Neural-network predictions for known or invented materials.

Sc2N3Re (P2/c) was studied in ML-r²SCAN, where its G-modulus equals 149 GPa. fcc Al(100) on top of tetragonal NiSi3P4(100) was studied in ML-r²SCAN+rVV10 (remark: this method failed a lab check), where its interface separation energy equals 1.58 J m⁻².